# Learned estimates of DFT results for possibly hypothetical materials (not calculations)

ML-r2SCAN predicts that V15GaSi2Sb4P2 (Pmmn) has an incompressibility of 147 GPa. ML-r2SCAN+rVV10 predicts that Cmce Ga(001) on P21/c HfO2(11-1) (remark: this method failed a lab check) has a work of separation per unit area of 0.75 J/m^2.